Surrogate-model predictions

Crystal & Symmetry & Case & Functional & Result \\
\hline
β-Si3N4 & - & Ti occupying one Si site directly beside Be at a site normally held by Si & ML-HSE06 & energy lowering upon pairing, Be_Si(-2) + Ti_Si(0) → Be_Si–Ti_Si(-2) 0.31 eV \\
anatase TiO2 & - & Ge in place of one Ti atom next to a C atom at an interstitial site & ML-HSE06 & charge-neutral pair binding energy 0.36 eV \\
zinc-blende GaP & - & Se_P-Cr_i complex & ML-HSE06 & binding energy (positive if they attract) (Fermi level at the conduction band's bottom) 0.56 eV \\
diamond cubic Si & Fd-3m & one Si atom in an interstitial position adjacent to substitutional Ag on the Si site & surrogate HSE06 & binding energy (positive if they attract) (Ag_Si(0) + Si_i(0) → Ag_Si–Si_i(0)) 3.09 eV \\